Surrogate-model predictions

| Formula | Symmetry | System | Theory | Result |
|---|---|---|---|---|
| 4H-SiC | - | O atom occupying a C site next to Ru replacing a C atom | estimated HSE06 | pair binding energy for a Fermi level at the valence band's top -2.54 eV |
| ZB InP | - | gallium substituting for indium next to a Ti_In substitution | surrogate HSE06 | binding energy (positive if they attract) (Fermi level at the conduction band's bottom) -0.03 eV |
| m-ZrO2 | - | Ag replacing a Zr atom paired with a Ti_Zr substitution | estimated HSE06 | complex binding energy for total charge -1 0.42 eV |
| cubic Y2O3 | - | Sr-on-Y substitution next to substitutional Hf on the Y site | surrogate HSE06 | binding energy with pair and constituents neutral 5.02 eV |
| monoclinic HfO2 | - | one Ni atom in an interstitial position directly beside Li substituting for Hf | ML-estimated HSE06 | binding energy of the +2 complex 2.27 eV |
| bixbyite In2O3 | Ia-3 | F substituting for O paired with K in place of one In atom | estimated HSE06 | binding energy (positive if they attract) (between neutral defects) 2.83 eV |
| wurtzite GaN | - | 1NN complex of P occupying one N site with the Y-on-Ga substitution | ML-HSE06 | binding energy (positive if they attract) (P_N(+1) + Y_Ga(0) + 4 h⁺ → P_N–Y_Ga(+5)) 0.24 eV |
| β-Ga2O3 | - | Nb on Ga's site next to Ti on Ga's site | ML-predicted HSE06 | binding energy (positive if they attract) (Nb_Ga(+1) + Ti_Ga(+1) → Nb_Ga–Ti_Ga(+2)) -0.29 eV |
| α-Al2O3 | - | Ge_Al substitutional defect immediately neighbouring an interstitial Co atom | estimated HSE06 | binding energy (positive if they attract) (Fermi level at mid-gap) -0.36 eV |